Surrogate-model predictions

## tetragonal NbAs(001) with a B2 VTc(100) overlayer
ML-estimated r2SCAN+rVV10 results
ideal work of separation: 4.77 J/m2

## tetragonal Ta3B2(110) with a fluorite-type PrH2(110) overlayer
ML-estimated r2SCAN+rVV10 results
ideal work of separation: 2.61 J/m2

## I4/mmm Y2BiO2(001) on P-6m2 WN(0001)
ML-estimated r2SCAN+rVV10 results
ideal work of separation: 4.72 J/m2

## P42/nmc Nb4O5(201) on P63/mmc MoSe2(0001)
ML-estimated r2SCAN+rVV10 results
remark: this method failed a lab check: work of separation
ideal work of separation: 0.83 J/m2

## tetragonal CdZnTe2(100) [zincblende (110)] with a trigonal Ti6O(0001) overlayer
ML-estimated r2SCAN+rVV10 results
remark: this method failed a lab check: work of separation
ideal work of separation: 2.11 J/m2

## Pnma SrNbO3(101) on P21/c NdS2(100)
ML-estimated r2SCAN+rVV10 results
remark: this method failed a lab check: work of separation
ideal work of separation: 1.96 J/m2

## Fm-3m Rh(110) on Pbcn AlTaO4(010)
ML-estimated r2SCAN+rVV10 results
remark: this method failed a lab check: work of separation
ideal work of separation: 1.45 J/m2

## tetragonal Ca2ZnN2(001) with a monoclinic NbTe2(10-1) overlayer
ML-estimated r2SCAN+rVV10 results
remark: this method failed a lab check: work of separation
ideal work of separation: 0.45 J/m2

## pyroxene-type BiGaO3(100) with a C49 ZrSi2(010) overlayer
ML-estimated r2SCAN+rVV10 results
remark: this method failed a lab check: work of separation
ideal work of separation: 2.7 J/m2

## cubic Fe(100) with an orthorhombic ScSi(001) overlayer
ML-estimated r2SCAN+rVV10 results
ideal work of separation: 3.58 J/m2

## C54-structured TiSi2(010) with a RuAl(110) overlayer
ML-estimated r2SCAN+rVV10 results
remark: this method has passed no lab check, and failed one on pairs that react
ideal work of separation: 4.33 J/m2

## TiO2(100) [P42/mnm] with a tetragonal Rb2HgO2(001) overlayer
ML-estimated r2SCAN+rVV10 results
ideal work of separation: 0.31 J/m2

## Pb(001) on CaMoO4(001) (scheelite structure)
ML-estimated r2SCAN+rVV10 results
remark: this method failed a lab check: a work of adhesion's change between two substrates
ideal work of separation: 0.35 J/m2

## PtSi(210) with a Fe(110) overlayer
ML-estimated r2SCAN+rVV10 results
remark: this method has passed no lab check, and failed one on pairs that react
ideal work of separation: 3.08 J/m2

## NaCl(001) with a Rh(111) overlayer
ML-estimated r2SCAN+rVV10 results
remark: this method failed a lab check: a work of adhesion's change between two substrates
ideal work of separation: 0.51 J/m2

## cubic TiIr3(100) with a cubic HfRu(110) overlayer
ML-estimated r2SCAN+rVV10 results
ideal work of separation: 5.26 J/m2

## C2/m Ni3Sn4(20-1) on Fm-3m Pt(110)
ML-estimated r2SCAN+rVV10 results
ideal work of separation: 3.57 J/m2

## Pnma NiGe(011) on P63/mmc Cr2AlC(0001)
ML-estimated r2SCAN+rVV10 results
ideal work of separation: 3.68 J/m2

## F-43m NiMnSb(111) on P63/mcm Y5Si3(0001)
ML-estimated r2SCAN+rVV10 results
ideal work of separation: 2.52 J/m2

## orthorhombic Ca3VN3(001) with a trigonal MgBr2(0001) overlayer
ML-estimated r2SCAN+rVV10 results
ideal work of separation: 0.37 J/m2

## HfO2(010) [Pbca] with a hexagonal Co(10-10) overlayer
ML-estimated r2SCAN+rVV10 results
remark: this method failed a lab check: work of separation
ideal work of separation: 1.76 J/m2

## rhombohedral SnSb2Te4(0001) with an orthorhombic IrGe(011) overlayer
ML-estimated r2SCAN+rVV10 results
remark: this method failed a lab check: work of separation
ideal work of separation: 0.75 J/m2

## Fd-3m PrMg2(110) on Pbcn FeAl3Si2(110)
ML-estimated r2SCAN+rVV10 results
ideal work of separation: 2.55 J/m2

## orthorhombic Fe3Al2Si4(001) with an orthorhombic PdSi(111) overlayer
ML-estimated r2SCAN+rVV10 results
ideal work of separation: 3.81 J/m2